Task: estimate the ML-r2SCAN meta-GGA result for the (1-11) surface of C20H25NO5 in P1.
Answer: valence band maximum below the vacuum level 5.43 eV